Machine-learning estimates, not calculations

| Formula | Symmetry | Case | Method | Result |
|---|---|---|---|---|
| rutile GeO2 | - | N on O's site next to Zr on Ge's site | ML-predicted HSE06 | equilibrium binding energy at the valence band's top 0.2 eV |
| InGaZnO4 | P2/m | Te in place of one O atom beside substitutional Sn on the In sublattice, an ordered alloy | estimated HSE06 | binding energy for all-neutral constituents -0.04 eV |
| fluorite CeO2 | - | Ag on Ce's site next to interstitial Be | surrogate HSE06 | binding energy for Ag_Ce(-2) + Be_i(+2) → Ag_Ce–Be_i(0) 1.56 eV |
| wurtzite AlN | - | K_Al-Ta_Al complex | ML-predicted HSE06 | stabilization energy of the pair in K_Al(0) + Ta_Al(+2) → K_Al–Ta_Al(+2) 0.68 eV |
| bulk 2H-WSe2 | - | Ni on W's site next to a vacancy of W | surrogate HSE06 | complex binding energy for total charge 0 0.76 eV |
| zinc-blende InP | - | C substituting for P directly beside Ni substituting for In | estimated HSE06 | pair binding energy at total charge -1 0.1 eV |
| beta-Ga2O3 | C2/m | single Li interstitial paired with Mo at a site normally held by Ga at nearest-neighbour distance | surrogate HSE06 | neutral complex dissociation energy 0.08 eV |
| monoclinic HfO2 | - | N-on-O substitution next to the V_O defect | surrogate HSE06 | binding energy, neutral complex from neutral partners 2.88 eV |
| zinc-blende GaAs | - | Si on As's site next to interstitial O | ML-estimated HSE06 | defect-pair binding energy for Si_As(-1) + O_i(0) → Si_As–O_i(-1) 0.37 eV |
| monoclinic ZrO2 | - | nearest-neighbour pair of Sn at a site normally held by Zr and Sc substituting for Zr | ML-estimated HSE06 | binding energy for E_F pinned at the conduction band's bottom -0.22 eV |
| In0.5Ga0.5As, with In and Ga in alternate (001) planes (the real alloy is mostly random) | - | nearest-neighbor pair of a V_As vacancy and Mn replacing a Ga atom | surrogate HSE06 | Fermi-level-dependent binding energy at the conduction band's bottom 0.72 eV |
| bixbyite Sc2O3 | - | La on Sc's site next to N on O's site | ML-predicted HSE06 | energy released by the reaction La_Sc(0) + N_O(+2) → La_Sc–N_O(+2) 0.27 eV |
| diamond cubic Si | - | Se_Si-Cu_i pair | estimated HSE06 | pair binding energy (Se_Si(0) + Cu_i(+1) → Se_Si–Cu_i(+1)) 0.64 eV |
| rock-salt MgO | - | 1NN complex of an extra K atom between lattice sites with the Li-on-Mg substitution | ML-predicted HSE06 | energy gain upon Li_Mg(-1) + K_i(+1) → Li_Mg–K_i(0) 0.8 eV |
| zinc-blende ZnTe | - | substitutional Cl on the Te site in the first coordination shell of Na at a site normally held by Zn | ML-predicted HSE06 | binding energy (positive if they attract) (between neutral defects) 3.26 eV |
| wurtzite ZnO | - | one Li atom in an interstitial position in the first coordination shell of substitutional Sb on the Zn site | ML-estimated HSE06 | binding energy with pair and constituents neutral -0.31 eV |
| cubic diamond (C) | - | Ge on C's site next to interstitial Li | ML-HSE06 | binding energy of the neutral pair 0.67 eV |
| SiGe, ordered as zinc blende (the real alloy is random) | - | complex of Sn on the Ge site and a Cu interstitial | ML-estimated HSE06 | reaction energy gain for Sn_Ge(0) + Cu_i(+1) → Sn_Ge–Cu_i(+1) 0.11 eV |
| θ-Al2O3 | - | nearest-neighbour configuration of H at an interstitial site and Cu occupying one Al site | surrogate HSE06 | binding energy (positive if they attract) (Cu_Al(0) + H_i(+1) → Cu_Al–H_i(+1)) 0.52 eV |
| sinoite (Si2N2O) | - | Cl substituting for N in the first coordination shell of the Sr-on-Si substitution | ML-HSE06 | complex binding energy with E_F at mid-gap 3.64 eV |
| alpha-GaN | - | vacant N site beside Nb in place of one Ga atom | ML-estimated HSE06 | binding energy of the complex formed via Nb_Ga(0) + v_N(-1) → Nb_Ga–v_N(-1) 2 eV |
| zinc-blende GaSb | - | substitutional As on the Ga sublattice paired with Si in place of one Sb atom | ML-predicted HSE06 | complex binding energy for total charge -1 0.2 eV |
| α-quartz SiO2 | - | Te_O-V_O complex | ML-HSE06 | binding energy (positive if they attract) (between neutral defects) 1.15 eV |
| tetragonal SrTiO3 | I4/mcm | Al substituting for Sr paired with a Br atom occupying an O site | ML-predicted HSE06 | E_B (neutral) 0.37 eV |